Output of a DFT surrogate for possibly hypothetical materials (not calculations)

formula; space group; theory; colour parameter L*
Ga2CoSc2; C2/m; ML-r2SCAN; 76.9